Machine-learning estimates, not calculations

crystal & symmetry & system & theory & remark & result \\
\hline
4H-carborundum & - & complex of tellurium at the silicon position and hydrogen at an interstitial site (Te_Si–H_i) & ML-HSE06 & shallow levels aren't counted & ε(+/-) − E_v 2.82 eV \\
MgO & Fm-3m & N on O's site next to interstitial Li & surrogate HSE06 & shallow levels aren't counted & ε(+/0) − E_v 1.84 eV \\
HfO2 & Pca21 & Al on Hf's site next to interstitial Co & ML-HSE06 & - & E_b ((Al_Hf-Co_i)[4-] from Al_Hf[-] + Co_i[3-], > 0 is attractive) 0.19 eV \\
zinc-blende ZnSe & F-43m & Be on Zn's site next to Sn on Zn's site & ML-estimated HSE06 & - & E_b (neutral pair from neutral constituents, > 0 is attractive) 0.25 eV \\